Surrogate-model predictions

Within surrogate HSE06, the Nb-on-Hf substitution and a single As atom replacing O on neighbouring sites in baddeleyite-type HfO2 (remark: shallow levels aren't counted) is found to have a (+4/+2) level measured from the valence band maximum of 1.87 eV.